ML-r²SCAN+rVV10 predicts that a-Si$_{0.77}$Sn$_{0.23}$O$_2$ (remark: a learned potential made the glass) has a mass density ρ$_m$ of 3.1 g/cm3. ML-r²SCAN+rVV10 gives a-W$_{0.73}$B$_{0.19}$Zr$_{0.08}$O$_{2.635}$ (remark: a learned potential made the glass) a mass density ρ$_m$ of 4.9 g/cm3. ML-r²SCAN gives amorphous Fe83B14Cr3 (remark: a learned potential made the glass) a mass density ρ$_m$ of 7.4 g/cm3. ML-r²SCAN predicts that amorphous Co$_{29}$Fe$_{50}$P$_{21}$ alloy (remark: a learned potential made the glass) has a mass density ρ$_m$ of 7.5 g/cm3.